Estimated by a model fitted to DFT

estimated DFT-HSE06 predicts that the ($\mathrm{H_{i}}$ + $\mathrm{Co_{Si}}$) complex in zinc-blende SiGe (ordered mixed crystal) has a pairing energy ($\mathrm{Co_{Si}}$[-1] + $\mathrm{H_{i}}$[+1] -> ($\mathrm{Co_{Si}}$-$\mathrm{H_{i}}$)[0], positive = bound) of 1.02 eV. ML-DFT-HSE06 gives the ($\mathrm{N_{i}}$ + $\mathrm{Fe_{Ga}}$) complex in β-Ga$_{2}$O$_{3}$ (C2/m) a pairing energy ($\mathrm{Fe_{Ga}}$[-1] + $\mathrm{N_{i}}$[-1] -> ($\mathrm{Fe_{Ga}}$-$\mathrm{N_{i}}$)[-2], positive = bound) of -0.1 eV. ML-estimated DFT-HSE06 predicts that the ($\mathrm{V_{C}}$ + $\mathrm{B_{C}}$) complex in cubic diamond (C) has a pairing energy ($\mathrm{B_{C}}$[-1] + $\mathrm{V_{C}}$[+2] -> ($\mathrm{B_{C}}$-$\mathrm{V_{C}}$)[+1], positive = bound) of 3.79 eV. surrogate DFT-HSE06 predicts that the ($\mathrm{N_{i}}$ + $\mathrm{Al_{Si}}$) complex in α-quartz SiO$_{2}$ has a pairing energy (neutral defects, positive = bound) of 3.07 eV. estimated DFT-HSE06 gives Ni on Hf's site next to Ti on Hf's site in monoclinic HfO2 (P21/c) a pairing energy ($\mathrm{Ni_{Hf}}$[0] + $\mathrm{Ti_{Hf}}$[0] -> ($\mathrm{Ni_{Hf}}$-$\mathrm{Ti_{Hf}}$)[0], positive = bound) of 0.2 eV. surrogate DFT-HSE06 gives the ($\mathrm{Sn_{Si}}$ + $\mathrm{Ge_{C}}$) complex in 4H-SiC a pairing energy ($\mathrm{Ge_{C}}$[0] + $\mathrm{Sn_{Si}}$[0] -> ($\mathrm{Ge_{C}}$-$\mathrm{Sn_{Si}}$)[0], positive = bound) of -0.38 eV. estimated DFT-HSE06 predicts that La on Zr's site next to Zn on Zr's site in monoclinic ZrO2 (P21/c) has a pairing energy ($\mathrm{La_{Zr}}$[0] + $\mathrm{Zn_{Zr}}$[+1] -> ($\mathrm{La_{Zr}}$-$\mathrm{Zn_{Zr}}$)[+1], positive = bound) of 1.23 eV. surrogate DFT-HSE06 predicts that the ($\mathrm{W_{Ga}}$ + $\mathrm{Re_{Ga}}$) complex in wurtzite GaN has a pairing energy ($\mathrm{Re_{Ga}}$[+2] + $\mathrm{W_{Ga}}$[+2] -> ($\mathrm{Re_{Ga}}$-$\mathrm{W_{Ga}}$)[+4], positive = bound) of -1.52 eV. estimated DFT-HSE06 gives the ($\mathrm{K_{i}}$ + $\mathrm{Ti_{Al}}$) complex in sapphire (Al$_{2}$O$_{3}$) a pairing energy ($\mathrm{Ti_{Al}}$[+1] + $\mathrm{K_{i}}$[+1] -> ($\mathrm{Ti_{Al}}$-$\mathrm{K_{i}}$)[+2], positive = bound) of -0.28 eV. ML-predicted DFT-HSE06 gives the ($\mathrm{Ge_{i}}$ + $\mathrm{Mn_{Ge}}$) complex in diamond-cubic Ge a pairing energy ($\mathrm{Mn_{Ge}}$[-1] + $\mathrm{Ge_{i}}$[0] -> ($\mathrm{Mn_{Ge}}$-$\mathrm{Ge_{i}}$)[-1], positive = bound) of 1.64 eV. estimated DFT-HSE06 predicts that the ($\mathrm{S_{O}}$ + $\mathrm{F_{O}}$) complex in InGaZnO$_{4}$ (P2/m) (ordered mixed crystal) has a pairing energy ($\mathrm{F_{O}}$[+1] + $\mathrm{S_{O}}$[+4] -> ($\mathrm{F_{O}}$-$\mathrm{S_{O}}$)[+5], positive = bound) of -1.14 eV. ML-predicted DFT-HSE06 gives the ($\mathrm{Co_{i}}$ + $\mathrm{Cl_{i}}$) complex in diamond cubic Si a pairing energy ($\mathrm{Cl_{i}}$[+1] + $\mathrm{Co_{i}}$[+1] -> ($\mathrm{Cl_{i}}$-$\mathrm{Co_{i}}$)[+2], positive = bound) of 0.01 eV.